ML-r²SCAN+rVV10 shifted to the HSE06 gap predicts that I6H6BaBr2N4 (space group P21/c) has an energy at which direct absorption first reaches 10 per micrometre of 2.7 eV.

ML-r²SCAN shifted to the HSE06 gap predicts that AuK2H5 (space group No. 1) has a predicted absorption onset energy minus bandgap of 0.13 eV.

ML-r2SCAN meta-GGA predicts that LaPd4Zn6 (space group P-6m2) has an interband contribution to ε_2 at 5 eV of 5.2.

ML-r2SCAN meta-GGA predicts that HgF3 (space group No. 150) has a ρ_0λ along the best axis of 25 ×10⁻¹⁶ Ω m².

ML-r2SCAN meta-GGA gives Sn2Ga3Y3 (space group No. 156) a ρ of 6.2 g/cm³.

ML-r²SCAN+U+rVV10 gives PdO2H2 (space group No. 12) a ρ of 5.0 g/cm³.

ML-r2SCAN meta-GGA gives Ba2AuNi5 (space group Amm2) a volume of 20 Å^3/atom.

ML-r²SCAN+U and PBEsol+U gives Pu2O2Se (space group No. 164) an optical index n of 2.9.

ML-r²SCAN+rVV10 gives NbAgRb2Se4 (space group No. 70) an elastic stiffness C44 of 3 GPa.

ML-r2SCAN meta-GGA gives Mn2Sr5C7 (space group No. 2) a r²SCAN energy gap without spin-orbit interaction of 0.3 eV.

ML-r²SCAN+U predicts that KTi4O8 (space group I4/m) has an elastic stiffness C44 of 49 GPa.

ML-r2SCAN meta-GGA gives Ca2Y3B3As3Pt13 (space group No. 8) a net magnetization of 0.00 μB/atom.

ML-HSE06, on the structure from r²SCAN+U+rVV10, of the electrons alone, at long wavelengths gives Mo4Gd2O15 (space group No. 14) a n_max − n_min of 0.04.

ML-r2SCAN meta-GGA gives RbY(PO4)F (space group C2/m) an elastic stiffness C44 of 35 GPa.

ML-r²SCAN+rVV10 gives GeHS (space group Pnna) a density-of-states mass m_d* for holes of 2.3 m0.

ML-r²SCAN+rVV10 predicts that La2Pt3Ge (space group Pmm2) has a longitudinal elastic wave velocity (v_l) of 3.4 km s⁻¹.